# Surrogate-model predictions for possibly hypothetical materials (not first-principles results)

Calculations on YTcCoSi2 (I-4m2) with ML-r2SCAN+rVV10 yield a plasma energy ħω_p of 3.9 eV.
With ML-DFT (r2SCAN), we obtain for AgAu2InGe (P4/nmm) a plasma energy ħω_p of 6.1 eV.
With ML-DFT (r2SCAN), we obtain for Ta2WS6 (C2/m) a plasma energy ħω_p of 2.0 eV.
With ML-DFT (r2SCAN), we obtain for Te3Rh (Immm) a plasma energy ħω_p of 5.2 eV.